Calculated results with some random noise added

Q: What does approximate HSE06 give for Ta on Hf's site next to Y on Hf's site in o-HfO2 (Pca21) (remark: some electrons of Ta_Hf–Y_Hf(-5) may be the host's own; Ta_Hf–Y_Hf(-5) may not be converged; some electrons of Ta_Hf–Y_Hf(-6) may be the host's own; Ta_Hf–Y_Hf(-6) may not be converged)?
A: The E(-5/-6) − E_VBM is 5.49 eV.